Output of a DFT surrogate for possibly hypothetical materials (not simulated directly).

Crystal	Space group	System	Functional	Remark	(+/0) CTL above the VBM [eV]
orthorhombic Cd2ZnS3	Imm2	antisite S on the Zn sublattice (SZn)	ML-r²SCAN+rVV10 with HSE06 band edges	further charges may be stable	0.73
monoclinic In5Sn3P3S13	P21/c	S vacancy (VS)	ML-DFT-HSE06	further charges may be stable	0.58
orthorhombic BaF2	Pnma	Sr incorporated on the Ba sublattice (SrBa)	ML-r²SCAN with HSE06 band edges	further charges may be stable	2.01
YF3	P63/m	interstitial H	ML-r²SCAN with HSE06 band edges	further charges may be stable	6.74
monoclinic BaCaSn	P21	Sn self-interstitial (Sn_i)	ML-DFT-HSE06	further charges may be stable	0.33
monoclinic Ta2O5	Cm	W incorporated on the Ta sublattice (WTa)	ML-r²SCAN with HSE06 band edges	further charges may be stable	3.57
tetragonal Cu2ZnSiTe4	I-42m	vanadium incorporated on the Cu sublattice	ML-DFT-HSE06	further charges may be stable	0.87
tetragonal Na2CN2	I4/mmm	N self-interstitial (N_i)	ML-r²SCAN with HSE06 band edges	further charges may be stable	2.20
triclinic Be4Sn3Ge2P2N6	P-1	antisite Sn on the N sublattice (SnN)	ML-r²SCAN with HSE06 band edges	further charges may be stable	0.42
triclinic Al5Ag5SnS12	P-1	Mo incorporated on the Sn sublattice (MoSn)	ML-DFT-HSE06	further charges may be stable	0.42
cubic RhSbSe	P213	Br incorporated on the Se sublattice (BrSe)	ML-r²SCAN with HSE06 band edges	further charges may be stable	1.15
Ag3NbSe2S2	Cmm2	interstitial H	ML-r²SCAN+rVV10 with HSE06 band edges	further charges may be stable	0.99